Approximate values: calculated results with some random noise added.

Estimated binding energy of the complex (> 0 is attractive) for neutral defects for the Al_{Hf}-V_{O} associate in ferroelectric orthorhombic HfO₂ (approximate HSE): 3.53 eV.
[approximate HSE] The segregation energy from bulk Si for substitutional Te on Ge or Si sites at the Si₀.₇₅Ge₀.₂₅/Si(110) interface (1.19×10¹⁴ per cm²) (remark: the alloy is an ordered stand-in) is about -0.1 eV.
With the approximate HSE functional, the binding energy of the complex (> 0 is attractive) for neutral defects for Al on Sn's site next to In on Sn's site in rutile SnO2 (P42/mnm) works out to about 0.31 eV.
For a system consisting of Bi in place of As at the interface of In0.25Ga0.75As on GaAs(001) (1.56×10¹⁴ per cm²), the approximate r²SCAN E(solute at interface) − E(solute in bulk GaAs) is -0.08 eV.
For the Ga_{Hf}-Ta_{Hf} associate in ZrHfO₄ (Pc, no. 7, an ordered alloy) (remark: some electrons of Ga_Hf–Ta_Hf(-4) may be the host's own; the host may rearrange around Ga_Hf–Ta_Hf(-4)), approximate HSE gives the trap depth Ec − Et (2-/4-) as about 0.78 eV.
As for diffusion of interstitial Zr in polar orthorhombic HfO₂ (q=+2, unpaired electrons: 2) (remark: The search reached its limit of time before it had tried every likely hop, so a lower path is likelier than usual; r2SCAN's barrier changed by +0.51 eV from the smaller supercell to the larger, so it may not be converged in the cell's size; If the spin changes on the way, to 0 unpaired electrons, the barrier in r2SCAN could be as low as 2.00 eV; If the spin changes on the way, to 0 unpaired electrons, the barrier in HSE06 could be as low as 2.05 eV), the migration barrier in the (0 1 0) plane with approximate r²SCAN comes out at about 2.5 eV.
Going by approximate r2SCAN (VASP, relaxed, spin orbit: False), the impurity segregation energy from the bulk for sample 1 of the contact of amorphous Ti₀.₆₂Si₀.₃₈ on silicon with Si replaced by In at plane 2, site 1 (4 Si neighbours) should be about -0.5 eV.
Entry for the S-on-As substitutional defect at the interface of In₀.₂₅Ga₀.₇₅As on (001)-oriented GaAs (0.78×10¹⁴ per cm²): approximate r²SCAN E(solute at interface) − E(solute in bulk GaAs) = -0.23 eV.
